Calculated results with some random noise added

Task: estimate the approximate HSE06 result for the In_Hf-Ti_Hf complex in m-HfO2.
Answer: transition level above valence band (0/-1) 0.78 eV